Surrogate-model predictions for possibly hypothetical materials (not simulated directly)

Calculations on triclinic BiCdO(PO₄) [P-1] with ML-r2SCAN+U yield a predicted least direct gap of 4.05 eV. Calculations on triclinic CoV₂O₄(SeO₃)₂ [P-1] with ML-r2SCAN+U yield a largest atomic moment of 2.58 μB. Calculations on orthorhombic RbCaPbF₇ [Cmcm] with ML-r2SCAN shifted to the HSE06 gap yield a predicted onset above band gap of 0.315 eV. With ML-r2SCAN shifted to the HSE06 gap, we obtain for orthorhombic YVIr₂Sb₂ [Pmn2₁] a birefringence at long wavelengths of 0.071.